Estimated by a model fitted to DFT

HfO2 (Pca21), Y_Hf-Hf_i pair | ML-predicted HSE06 | binding energy (positive if they attract) (Y_Hf(-1) + Hf_i(-1) → Y_Hf–Hf_i(-2)) 0.21 eV
SiC (F-43m), vacancy-mediated fluorine diffusion, 3C, on Si's site, paired with a vacancy of Si, charge -2 | ML-estimated r2SCAN | migration barrier 5.38 eV
wurtzite ZnO, Na substituting for Zn paired with a Cu_i interstitial | ML-estimated HSE06 | complex binding energy, Na_Zn(-1) + Cu_i(+1) → Na_Zn–Cu_i(0) 0.87 eV
monoclinic ZrO2 (P21/c), La_Zr substitution next to substitutional Mo on the Zr sublattice | ML-predicted HSE06 | binding energy when E_F lies at mid-gap 0.62 eV
α-quartz SiO2, one Fe atom in an interstitial position directly beside C at an interstitial site | ML-predicted HSE06 | reaction energy gain for C_i(+1) + Fe_i(+1) → C_i–Fe_i(+2) -0.29 eV
wurtzite BeO, nearest-neighbour pair of B at a site normally held by Be and Ta at a site normally held by Be | ML-HSE06 (remark: shallow levels aren't counted) | transition level above valence band (-2/-3) 8.43 eV
α-Al2O3 (R-3c), Ca_Al-Li_Al complex | estimated HSE06 | energy released by the reaction Ca_Al(0) + Li_Al(0) → Ca_Al–Li_Al(0) 1.48 eV
diamond cubic Si (Fd-3m), complex of interstitial manganese and interstitial manganese | ML-estimated HSE06 | binding energy (positive if they attract) (between neutral defects) 1.13 eV
cuprite Cu2O, N_O-V_O complex | ML-estimated HSE06 | binding energy (positive if they attract) (Fermi level at mid-gap) 0 eV
bulk hexagonal BN, interstitial H paired with a Na interstitial | ML-HSE06 | binding energy (attraction positive) for H_i(+1) + Na_i(+1) → H_i–Na_i(+2) -0.94 eV
wurtzite GaN (P63mc), nearest-neighbor pair of Y in place of one Ga atom and Cu at a Ga site | ML-HSE06 (remark: shallow levels aren't counted) | -1/-2 level, VBM-referenced 1.76 eV
diamond-cubic Ge, one Na atom in place of a host Ge atom with Ga on the Ge sublattice as its nearest neighbour | surrogate HSE06 | stabilization energy of the pair in Ga_Ge(-1) + Na_Ge(-1) → Ga_Ge–Na_Ge(-2) 0.26 eV
alpha-SnO (P4/nmm), Cd_Sn-Cl_O pair | ML-estimated HSE06 (remark: shallow levels aren't counted) | transition level above valence band (+1/-1) 0.15 eV
anatase TiO2, single Cu interstitial immediately neighbouring one Ga atom in place of a host Ti atom | ML-estimated HSE06 (remark: shallow levels aren't counted) | transition level above valence band (+1/0) 2.25 eV
zinc-blende ZnS, complex of magnesium in place of one zinc atom and an extra, interstitial lithium atom | estimated HSE06 | binding energy (positive if they attract) (Fermi level at the conduction band's bottom) 0.18 eV
β-Ga2O3 (C2/m), B_Ga-Co_i pair | ML-predicted HSE06 | binding energy (positive if they attract) (Fermi level at the host's own trapped hole's level) 0.4 eV